Surrogate-model predictions

compound, symmetry, case, theory, remark, result
monoclinic HfO2, -, Re replacing a Hf atom paired with a Li_i interstitial, ML-estimated HSE06, shallow levels aren't counted, energy of the +4/+3 transition above the valence band top 1.77 eV
zinc-blende SiGe, F-43m, "complex of the Fe_i defect and a single Ge vacancy at nearest-neighbour separation, an ordered alloy", ML-predicted HSE06, shallow levels aren't counted, 0/-1 thermodynamic level (from VBM) 0.42 eV
zinc-blende AlAs, F-43m, Be substituting for Al paired with the Ta-on-Al substitution at nearest-neighbour distance, ML-predicted HSE06, shallow levels aren't counted, +1/0 level relative to the VBM 1.21 eV
2H-MoS2, P63/mmc, nearest-neighbour configuration of one N atom in place of a host S atom and La substituting for Mo, ML-HSE06, shallow levels aren't counted, -1/-2 level relative to the VBM 0.93 eV
alpha-Al2O3, R-3c, single Se atom replacing O adjacent to one W atom in place of a host Al atom, surrogate HSE06, shallow levels aren't counted, (0/-1) level measured from the valence band maximum 6.41 eV
diamond cubic Si, Fd-3m, F interstitial paired with interstitial Li, ML-HSE06, shallow levels aren't counted, E(+2/0) − E_VBM 0.29 eV
beta-Si3N4, -, Sc_Si-C_i complex, ML-predicted HSE06, shallow levels aren't counted, -2/-3 thermodynamic level (from VBM) 4.53 eV
HfZrO4, Pc, "Mg occupying one Hf site paired with P on the Hf sublattice at nearest-neighbour distance, an ordered alloy", estimated HSE06, shallow levels aren't counted, thermodynamic +1/-1 level above the valence band 1.23 eV
4H-SiC, -, K substituting for C with substitutional P on the C site as its nearest neighbour, surrogate HSE06, shallow levels aren't counted, ε(+1/0) referenced to the valence band edge 1.22 eV
2H-AlN, -, In_Al-Li_Al complex, ML-predicted HSE06, shallow levels aren't counted, thermodynamic +1/0 level above the valence band 0.45 eV
"crystalline InGaZnO4, with Ga and Zn ordered in rows", -, 1NN complex of the Hf_In substitutional defect with Ag substituting for Ga, estimated HSE06, shallow levels aren't counted, thermodynamic charge transition level (0/-1) from the valence band 1.21 eV
rhombohedral LaAlO3, R-3c, Ge_La substitutional defect next to a single I atom replacing O, ML-HSE06, shallow levels aren't counted, thermodynamic charge transition level (+4/+2) from the valence band 0.53 eV
ceria (CeO2), Fm-3m, V_O-Fe_i complex, ML-predicted HSE06, shallow levels aren't counted, "+3/+2 level, VBM-referenced 2.37 eV"
α-quartz SiO2, -, As on Si's site next to Fe on Si's site, ML-HSE06, shallow levels aren't counted, thermodynamic +1/0 level above the valence band 1.12 eV
hexagonal La2O3, -, C_O-Mn_i complex, surrogate HSE06, shallow levels aren't counted, -2/-3 thermodynamic level (from VBM) 4.86 eV
CuAu-type InGaAs2, -, "Mo_In-Ta_In pair, an ordered alloy", ML-estimated HSE06, shallow levels aren't counted, +2/+1 charge-state transition energy above the VBM 0.25 eV
cubic CaF2, -, Na occupying one Ca site next to the C_Ca substitutional defect, ML-estimated HSE06, shallow levels aren't counted, transition level above valence band (+3/+2) 0.39 eV
β-Ga2O3, -, P substituting for O and Ti substituting for Ga side by side, surrogate HSE06, shallow levels aren't counted, transition level above valence band (+4/+2) 1.5 eV
litharge-type SnO, -, one K atom in place of a host Sn atom in the first coordination shell of La occupying one Sn site, surrogate HSE06, shallow levels aren't counted, thermodynamic charge transition level (0/-2) from the valence band 0.61 eV
monoclinic zirconia, -, complex formed by Sr replacing Zr and the vanadium interstitial, estimated HSE, shallow levels aren't counted, (+/3+) thermodynamic transition level above the valence band edge 0.64 eV
alpha-quartz GeO2, P3121, one F atom in an interstitial position with Y at a site normally held by Ge as its nearest neighbour, ML-predicted HSE06, shallow levels aren't counted, ε(-1/-2) referenced to the valence band edge 2.85 eV
"hafnon, HfSiO4", -, interstitial Cl atom and substitutional Al on the Si site side by side, estimated HSE06, shallow levels aren't counted, E(+1/0) − E_VBM 0.99 eV
cubic Sc2O3, Ia-3, Na at a site normally held by Sc with the Si-on-O substitution as its nearest neighbour, surrogate HSE06, shallow levels aren't counted, +2/0 thermodynamic level (from VBM) 3.43 eV
zinc-blende GaAs, F-43m, nearest-neighbor pair of a K_i interstitial and interstitial C, surrogate HSE06, shallow levels aren't counted, +1/0 thermodynamic level (from VBM) 0.81 eV
orthorhombic Si2N2O, -, B_Si-Ge_Si pair, surrogate HSE06, shallow levels aren't counted, thermodynamic charge transition level (+1/0) from the valence band 0.24 eV
cuprite Cu2O, -, F_i defect with I substituting for O as its nearest neighbour, ML-predicted HSE06, shallow levels aren't counted, 0/-2 level relative to the VBM 1.89 eV
h-BN, -, complex of an oxygen atom occupying a nitrogen site and interstitial manganese, estimated HSE06, shallow levels aren't counted, -1/-2 ionization level above the VBM 5.55 eV
anatase TiO2, -, Mn on Ti's site next to Se on O's site, ML-estimated HSE06, shallow levels aren't counted, position of the +4/+2 level above the VBM 1.56 eV
wurtzite GaN, -, complex of Ti on the Ga site and an Y atom occupying a Ga site, ML-HSE06, shallow levels aren't counted, transition level above valence band (+1/0) 2.89 eV
zinc-blende ZnS, F-43m, cadmium in place of one zinc atom next to phosphorus at a zinc site, ML-HSE06, shallow levels aren't counted, (+1/-1) level measured from the valence band maximum 2.32 eV
bixbyite In2O3, -, lithium atom occupying an indium site next to tantalum at an indium site, ML-estimated HSE06, shallow levels aren't counted, (+1/0) level measured from the valence band maximum 0.6 eV
zinc-blende GaP, -, Ni occupying one Ga site next to one Ni atom in place of a host Ga atom, ML-estimated HSE06, shallow levels aren't counted, transition level above valence band (0/-1) 0.42 eV